These calculated values have been blurred a little, so none is exact.

With approximate DFT-r2SCAN, the E$_{b}$ (energy cost of separating the pair) for Si$_\text{Ge}^{0}$ + Sn$_\text{Ge}^{0}$ -> (Si$_\text{Ge}$-Sn$_\text{Ge}$)$^{0}$ for a tin–silicon defect pair (SnGe–SiGe) in Ge-I is -0.2 eV.
Going by approximate DFT-r2SCAN, the E$_{b}$ (energy cost of separating the pair) for C$_\text{As}^{-}$ + C$_\text{As}^{-}$ -> (C$_\text{As}$-C$_\text{As}$)$^{2-}$ for a carbon–carbon defect pair (CAs–CAs) in ZB AsGa should be -0.4 eV.
[approximate DFT-r2SCAN] The upper bound for the barrier height of long-range 3-D migration for C migration by the interstitial mechanism in HfZrO4 (Pc, ordered ferroelectric, charge -2) is 1.94 eV.
Density functional theory with approximate DFT-r2SCAN puts the interface segregation energy with respect to a bulk-like site in Si$_{0.25}$Ge$_{0.75}$ for Ge on (001)-oriented Si$_{0.25}$Ge$_{0.75}$ with Ga occupying Ge or Si lattice sites at the interface (areal density 0.79 × 10¹⁴ cm⁻²) (remark: the alloy is an ordered stand-in) at -0.12 eV.
The approximate DFT-HSE06 result for the (0/−) thermodynamic transition level above the valence band edge of Ca on Al's site next to Zr on Al's site in wurtzite AlN (P63mc) is 5.5 eV.
In the approximate r²SCAN+rVV10 with HSE06 band edges description of the orthorhombic P(010)/orthorhombic MoO$_{3}$(100) interface, the VBM of P relative to MoO$_{3}$ is about 2.4 eV.
The entry for an yttrium–yttrium defect pair (YHf–YHf) in HfO$_{4}$Si (I4$_{1}$/amd, tetragonal) records the approximate DFT-HSE06 E$_{b}$ (energy cost of separating the pair) for neutral pair from neutral constituents as 0.86 eV.
Note that the approximate r²SCAN+rVV10 with HSE06 band edges VBM of AlInAs$_{2}$ relative to MgSiN$_{2}$ for the tetragonal AlInAs$_{2}$(112) [zincblende (110)]/orthorhombic MgSiN$_{2}$(100) interface is 1.90 eV.
Approximate DFT-HSE06 | F as an interstitial at the interface of Si0.5Ge0.5 on Si(110) (1.19×10¹⁴ per cm²) (remark: the alloy is an ordered stand-in) | E(impurity at interface) − E(impurity in bulk Si) | about -0.1 eV
Applied to a film of orthorhombic GeSe(001) on cubic CaS(100), approximate r²SCAN+rVV10 gives the work of interfacial separation as about 0.03 J/m².
The predicted unrelaxed work of adhesion for the ZrSiTe/1L GaTe contact, using approximate r²SCAN+rVV10, is 0.03 J/m².
For the E$_{b}$ (energy cost of separating the pair) for neutral pair from neutral constituents for Be on Si's site next to Mg on Si's site in 4H-SiC (P63mc), the approximate DFT-HSE06 value is about 1.27 eV.
Evaluating the electron injection barrier for the face-centered cubic Rh(111)/SiO$_{2}$(101) (P4$_{1}$2$_{1}$2) interface (remark: this method failed a lab check: a barrier's change between two metals on one substrate) with approximate r²SCAN+rVV10 with HSE06 band edges gives about 3.76 eV.
In the case of the monoclinic Ba$_{2}$Bi$_{2}$O$_{5}$(100)/orthorhombic SiSe$_{2}$(110) interface, the CBM of Ba$_{2}$Bi$_{2}$O$_{5}$ relative to SiSe$_{2}$ from approximate r²SCAN+rVV10 with HSE06 band edges is 0.5 eV.
Question: For the P_Si impurity at film site 19 in wide sample 5 of the Si/a-Ti$_{0.50}$Si$_{0.50}$ interface (local coordination 7 Ti + 2 Si), what is the change in electron Schottky barrier height in approximate HSE06 + SOC? Answer: about -0.1 eV.
For the vacancy formation energy for diffusion of copper-site chromium via copper vacancies in Cu (Fm$\bar{3}$m, cubic, fcc), the approximate DFT-r2SCAN value is 0.93 eV.
